Surrogate-model predictions

| Compound | Symmetry | System | Method | Remark | Result |
|---|---|---|---|---|---|
| baddeleyite (ZrO2) | - | C-on-O substitution with the Na_Zr substitutional defect as its nearest neighbour | surrogate HSE06 | - | binding energy of the complex formed via C_O(+6) + Na_Zr(-1) → C_O–Na_Zr(+5) 3.06 eV |
| zinc-blende AlAs | - | Al substituting for As next to a N atom at an interstitial site | estimated HSE06 | - | binding energy (attraction positive) for Al_As(+1) + N_i(+1) → Al_As–N_i(+2) 1.59 eV |
| bixbyite In2O3 | - | Cl interstitial beside substitutional Mo on the In sublattice | ML-HSE06 | - | binding energy of the complex formed via Mo_In(+1) + Cl_i(+1) → Mo_In–Cl_i(+2) 0 eV |
| β-Ga2O3 | - | vacancy of Ga next to interstitial Cr | ML-predicted HSE06 | - | complex binding energy for total charge 0 4.4 eV |
| bulk hexagonal BN | - | P_B substitutional defect as a nearest neighbour of Sr at a site normally held by B | ML-estimated HSE06 | - | reaction energy gain for P_B(0) + Sr_B(-1) → P_B–Sr_B(-1) 1.16 eV |
| HfO2 | Pca21 | vacancy of Hf next to a vacancy of Hf | ML-estimated HSE06 | shallow levels aren't counted | distance of the -1/-2 level below the conduction band 4.39 eV |
| quartz-type GeO2 | - | Ba on Ge's site next to Ti on Ge's site | surrogate HSE06 | - | E_B (neutral) 0.89 eV |
| α-Al2O3 | - | K on the Al site paired with a Zr atom occupying an Al site | ML-estimated HSE06 | shallow levels aren't counted | transition level above valence band (-1/-2) 7.08 eV |
| Ge | Fd-3m | vacancy-mediated phosphorus diffusion, diamond-cubic, on Ge's site, paired with a vacancy of Ge, charge +1 | surrogate HSE06 | - | kinetic barrier to long-range diffusion 1.55 eV |
| HfZrO4 | Pc | arsenic substituting for zirconium paired with the hafnium vacancy, an ordered alloy | ML-HSE06 | - | association energy for As_Zr(+1) + v_Hf(-1) → As_Zr–v_Hf(0) 0.76 eV |
| diamond cubic Si | Fd-3m | Fe_i-Li_i complex | ML-predicted HSE06 | - | binding energy of the neutral pair 0.17 eV |
| zinc-blende ZnS | F-43m | Cd on Zn's site next to Sr on Zn's site | surrogate HSE06 | - | binding energy associated with Cd_Zn(0) + Sr_Zn(0) → Cd_Zn–Sr_Zn(0) 0.01 eV |